Estimated by a model fitted to DFT

Calculations on an In-for-Hf substitution next to an interstitial Mn atom in monoclinic HfO2 with ML-predicted hybrid DFT (HSE06) (remark: shallow levels aren't counted) yield a (2-/1-) double acceptor level above the valence band of 4.67 eV.